Estimates for ideal, clean interfaces

## P63/mmc Sr(0001) on I4/mcm CuAl2(211)
ML-predicted r²SCAN+rVV10 results
work of separation: 1.84 J/m²

## TiAl (101) deposited on Na2O (110) (antifluorite type)
ML-predicted r²SCAN+rVV10 results
remark: this method failed a lab check: a work of adhesion's change between two substrates
work of separation: 1.38 J/m²

## TiAl3 (112)/Au (100) stack
ML-predicted r²SCAN+rVV10 results
work of separation: 3.07 J/m²

## TaAs2 (10-1)/Mo3Si (100) stack
ML-predicted r²SCAN+rVV10 results
work of separation: 2.88 J/m²